Machine-learning estimates, not calculations

Compound, Theory, Work of separation W_sep [J m⁻²]
CaAl₄O₇ (100)/InPS₄ (100) interface, ML-estimated r2SCAN+rVV10, 0.68